# Predictions of a model fitted to DFT for known or invented materials (not first-principles results)

At the ML-r2SCAN meta-GGA level, Rh3C4 (P4/mnc) shows an average phonon wavenumber of 434 cm-1.